C4H6FO6Dy (C2/m, #12) by ML-r²SCAN+rVV10 (remark: 4f levels left out) -> estimated logarithmic volume derivative of the minimum direct bandgap 1.48 eV
CaFeO4Y (P4/nmm, #129) by ML-r²SCAN+U -> estimated logarithmic volume derivative of the minimum direct bandgap 0.71 eV
CaSnF4 (P4/nmm) by ML-r²SCAN+rVV10 -> estimated logarithmic volume derivative of the minimum direct bandgap 3.99 eV
C14H14N4O2 (P-1) by ML-r²SCAN+rVV10 -> estimated logarithmic volume derivative of the minimum direct bandgap 0.87 eV
O6Ra4Ti (Cmc21, #36) by ML-r2SCAN meta-GGA -> estimated logarithmic volume derivative of the minimum direct bandgap -2.08 eV
FeO12Sb4Tl (C2, #5) by ML-r²SCAN+U -> estimated logarithmic volume derivative of the minimum direct bandgap -0.51 eV
AlBi2MnNi2 (R3m, #160) by ML-r2SCAN meta-GGA -> estimated logarithmic volume derivative of the minimum direct bandgap -0.39 eV
NS3Y3 (Pnma, #62) by ML-r2SCAN meta-GGA -> estimated logarithmic volume derivative of the minimum direct bandgap 4.28 eV
Cu3Mg3O12Yb5 (P1, #1) by ML-r2SCAN meta-GGA -> estimated logarithmic volume derivative of the minimum direct bandgap -0.75 eV
MgGa2TeS3 (P2/m) by ML-r²SCAN+rVV10 -> estimated logarithmic volume derivative of the minimum direct bandgap -0.53 eV
MgO6TeZn2 (R3, #146) by ML-r2SCAN meta-GGA -> estimated logarithmic volume derivative of the minimum direct bandgap -5.63 eV
Au3LaS6 (R-3) by ML-r²SCAN+rVV10 -> estimated logarithmic volume derivative of the minimum direct bandgap 0.11 eV